Surrogate-model predictions

## Fm-3m GdSb(100) on P63/m PrBr3(11-20)
estimated r²SCAN+rVV10 results
remark: this method failed a lab check: work of separation
work of separation: 0.5 J/m²

## Cu₃Al (100) covered by tungsten mononitride (0001)
estimated r²SCAN+rVV10 results
work of separation: 4.7 J/m²

## gallium germanium telluride (0001) covered by YbHg (110)
estimated r²SCAN+rVV10 results
remark: this method failed a lab check: work of separation
work of separation: 0.9 J/m²

## calcium (111)/yttrium oxyfluoride (0001) interface
estimated r²SCAN+rVV10 results
remark: this method failed a lab check: a work of adhesion's change between two substrates
work of separation: 0.5 J/m²

## Pm-3n W(111) on P63mc ZnO(10-10)
estimated r²SCAN+rVV10 results
remark: this method failed a lab check: work of separation
work of separation: 2.8 J/m²

## niobium phosphide (101) covered by tantalum nitride (10-10) (P-62m)
estimated r²SCAN+rVV10 results
work of separation: 3.3 J/m²

## magnesium telluride (10-10) covered by magnesium carbonate (10-14)
estimated r²SCAN+rVV10 results
work of separation: 0.6 J/m²

## palladium (001)/Si-terminated ruthenium monosilicide (111) interface
estimated r²SCAN+rVV10 results
remark: this method has passed no lab check, and failed one on pairs that react
work of separation: 4.3 J/m²

## LiZn (111) covered by LaMg₃ (100)
estimated r²SCAN+rVV10 results
work of separation: 1.4 J/m²

## I4/mmm WSi2(001) on P42/mnm IrO2(110)
estimated r²SCAN+rVV10 results
work of separation: 4.4 J/m²

## Fm-3m PbTe(110) on Cmcm InI(111)
estimated r²SCAN+rVV10 results
work of separation: 0.4 J/m²

## Fm-3m Ir(110) on P4/mmm TaRu(101)
estimated r²SCAN+rVV10 results
work of separation: 5.9 J/m²